ML estimates for real and hypothetical materials (not first-principles results).

Compound	Space group	Theory	Transverse sound speed [km/s]
tetragonal Ag₂InScS₄	I4̄	ML-r2SCAN	1.63
tetragonal Se₂CrTh	P4/mmm	ML-r2SCAN	2.27
LaAu2Al2	I4/mmm	ML-r2SCAN	2.10
orthorhombic La₄RhCu₃	Pmm2	ML-r2SCAN	1.23
tetragonal C₂InPd₄Si₃	P4̄m2	ML-r2SCAN	2.67
rhombohedral Zr₃Pd₄	R3̄	ML-r2SCAN	1.80
cubic HfNiRhGe	F4̄3m	ML-r2SCAN	1.32
trigonal Nb₇GaIr₆W₂	P3̄	ML-r2SCAN	2.76